# Values estimated by a neural network for possibly hypothetical materials

We ran ML-r2SCAN+rVV10 with HSE06 band edges on Fm-3m LiCl(100) on Pm-3m K3AuO(100) and found that its VBO (LiCl − K3AuO) is -3.79 eV. We ran an ML model of the study of a defect (r2SCAN, against HSE06's band edges) on Ag_{i} in hexagonal Mg3BN3 (remark: further charges may be stable) and found that its E_f(defect) at EF = (EV + EC)/2 for the most favorable chemical potentials is 2.99 eV.